Read every value below as a machine-learned estimate of what the stated method would give, not as a calculation or measurement. Some random noise has been added.

ML-predicted HSE06 | an extra vanadium atom between lattice sites immediately neighbouring one C atom in place of a host P atom in zinc-blende GaP | binding energy (separated minus paired, all defects neutral) | about 2.3 eV
Note that the ML-predicted HSE06 binding energy of the added interstitial for Pt at an interstitial site bound to a complex of one vacancy and two Al on adjoining lattice sites in Ge (Fd-3m) (remark: all defects neutral) is 4.0 eV.
The ML-predicted r2SCAN+rVV10 functional places the relaxed separation energy per unit area for In(101) on MgF2(110) (rutile structure) with Mg at 0.55 monolayer coverage between them (remark: this method failed a lab check: a work of adhesion's change between two substrates) at 0.58 J/m2.
ML-predicted HSE06 neutral binding energy (referenced to the two isolated neutral defects, positive if pairing is favoured) for Cu2O (Pn-3m) with B occupying one Cu site sitting right next to Fe occupying one Cu site: 2.2 eV.
In the ML-predicted HSE06 description of Mn at an interstitial site paired with B occupying one Ga site at nearest-neighbour distance in GaSb (F-43m), the pairing energy (isolated neutral defects minus neutral pair, positive if bound) is 1.56 eV.
Applied to the centre in La2O3 resulting from the capture of an extra Na atom between lattice sites by a vacancy on the O sublattice, ML-predicted HSE06 gives the pair binding energy (energy of the isolated neutral defects minus that of the neutral pair) as about 1.26 eV.
For the neutral binding energy (referenced to the two isolated neutral defects, positive if pairing is favoured) for one Cr atom in place of a host Ga atom in the first coordination shell of one Cr atom in an interstitial position in GaAs (F-43m), the ML-predicted HSE06 value is 1.79 eV.
This section concerns the amorphous SiO1.22N0.52/Si(001) interface with Cu at an interstitial site (remark: an idealized interface; a learned potential made the glass), whose interfacial dopant segregation energy in ML-predicted r2SCAN is -1.0 eV.
Using ML-predicted r2SCAN, we find that the bulk-to-interface transfer energy (dopant energy at the best interface site minus that in the semiconductor) for one Ti atom in an interstitial position at the interface that Si(001) forms with Ta2Si (remark: an idealized interface) is -1.64 eV.
ML-predicted HSE06 | a pair of adjacent defects in germanium comprising one Cl atom in place of a host Ge atom and an interstitial Mn atom | neutral complex binding energy | 2.3 eV
